Surrogate-model predictions for known or invented materials (not simulated directly).

Formula & Space group & System & Functional & Result \\
\hline
monoclinic Mn$_2$SbAsO$_8$F$_2$ & P2$_1$/c & - & ML-r2SCAN+U & zero-point energy 71.3 meV/atom \\
rhombohedral TaCu$_3$TeS$_3$ & R3m & Ni$_\text{Cu}$ defect & ML-r2SCAN, against HSE06's band edges & deepest defect transition level, from the nearer of the VBM and CBM 0.84 eV \\
triclinic La$_3$Hg$_2$Ag$_3$Te$_8$ & P-1 & T = 300 K & ML-r2SCAN+rVV10 & percentage contribution of four-phonon processes to the scattering of heat-carrying phonons 17.3 \\
orthorhombic SnCdMn$_2$ & Cmcm & - & ML-r2SCAN & resistivity–mean free path product (ρλ) 22.1 ×10⁻¹⁶ Ω m² \\